Surrogate-model predictions

| Crystal | Method | Remark | Result |
|---|---|---|---|
| Fm-3m LaSb(100)/Pm-3m YZn(110) junction | estimated r²SCAN+rVV10 | - | work of separation (WoS) 1.4 J m-2 |
| Pbcn V2C(010) on P21/m TaSe3(001) | estimated r²SCAN+rVV10 | - | work of separation (WoS) 2.2 J m-2 |
| P4/mbm Nb3B2(110)/Cmcm NbB(001) junction | estimated r²SCAN+rVV10 | - | work of separation (WoS) 5.7 J m-2 |
| P6/mmm YSi2(11-20)/P21/m NbSe3(10-1) junction | estimated r²SCAN+rVV10 | - | work of separation (WoS) 0.6 J m-2 |
| Pm-3m YPt3(110)/Fm-3m TiN(100) junction | estimated r²SCAN+rVV10 | - | work of separation (WoS) 2.7 J m-2 |
| P21/c NdS2(010)/F-43m GaAs(100) junction | estimated r²SCAN+rVV10 | - | work of separation (WoS) 1.1 J m-2 |
| Pnnm RuP2(001) on P-3m1 ThCu2P2(10-11) | estimated r²SCAN+rVV10 | - | work of separation (WoS) 1.7 J m-2 |
| Fm-3m ScSe(100)/Pm-3m BaZrO3(100) junction | estimated r²SCAN+rVV10 | this method failed a lab check: work of separation | work of separation (WoS) 0.7 J m-2 |
| I4/mcm Ta2B(211)/Fm-3m Ir(111) junction | estimated r²SCAN+rVV10 | - | work of separation (WoS) 5.9 J m-2 |
| P4/mmm FePt(100)/Pnma NiSi(111) junction | estimated r²SCAN+rVV10 | - | work of separation (WoS) 4.5 J m-2 |
| P6/mmm AlB2(0001)/P63/mmc Ta2GaC(0001) junction | estimated r²SCAN+rVV10 | - | work of separation (WoS) 6.3 J m-2 |
| P63/mmc Hf3Al3C5(0001)/Pna21 MgGeN2(010) junction | estimated r²SCAN+rVV10 | this method failed a lab check: work of separation | work of separation (WoS) 2.8 J m-2 |
| P63/mmc Ti2GaN(0001)/P-6m2 NbN(10-10) junction | estimated r²SCAN+rVV10 | - | work of separation (WoS) 5 J m-2 |
| Fm-3m YSb(100) on Fm-3m SnF3(100) | estimated r²SCAN+rVV10 | this method failed a lab check: work of separation | work of separation (WoS) 0.8 J m-2 |
| P63/mmc Ti3AlC2(0001)/Fm-3m LiCl(100) junction | estimated r²SCAN+rVV10 | this method failed a lab check: work of separation | work of separation (WoS) 0.8 J m-2 |
| P-62m Pd2Si(0001)/P63/mmc AuSn(10-10) junction | estimated r²SCAN+rVV10 | - | work of separation (WoS) 2 J m-2 |
| Pm-3m TbMg(111) on R-3c Al2O3(01-12) | estimated r²SCAN+rVV10 | this method failed a lab check: work of separation | work of separation (WoS) 1.8 J m-2 |
| Cmcm ZrSi(010)/R-3c LaCuO3(01-12) junction | estimated r²SCAN+rVV10 | - | work of separation (WoS) 5.3 J m-2 |
| Zr(0001)/ReB2(10−10) | estimated r²SCAN+rVV10 | this method has passed no lab check, and failed one on pairs that react | interfacial cleavage energy 5.5 J m-2 |
| Fm-3m Pd(111)/Pbcn V2C(010) junction | estimated r²SCAN+rVV10 | - | work of separation (WoS) 4.7 J m-2 |
| Pna21 MgGeN2(100)/I4/mcm AgAuF4(112) junction | estimated r²SCAN+rVV10 | - | work of separation (WoS) 1.6 J m-2 |
| I4/mmm In(110) on C2/m Nb2Se(100) | estimated r²SCAN+rVV10 | - | work of separation (WoS) 1.4 J m-2 |
| Imm2 Cu2SnTe3(121)/Imma BaAg2(011) junction | estimated r²SCAN+rVV10 | - | work of separation (WoS) 1.3 J m-2 |
| Pm-3m LaPd3(110) on R-3m RbSmS2(10-14) | estimated r²SCAN+rVV10 | this method failed a lab check: work of separation | work of separation (WoS) 1.5 J m-2 |